{"compound": "orthorhombic RhAuIr", "space_group": "Pnma, no. 62", "method": "ML-r²SCAN", "plasma energy [eV]": 4.74}
{"compound": "(101) orthorhombic Cu₂SnTeS₂ surface", "space_group": "Imm2, no. 44", "method": "ML-RPBE", "CO adsorption energy (RPBE) [eV]": -0.49}
{"compound": "Au(100)/1L-SnSe", "method": "ML-r2SCAN+rVV10", "unrelaxed separation energy per unit area [J/m2]": 1.02}
{"compound": "L21 Co₂MnAl(111) on top of tetragonal BiOF(001)", "method": "ML-r2SCAN+rVV10 with HSE06 band edges", "remark": "this method failed a lab check", "n-type Schottky barrier [eV]": 0.49}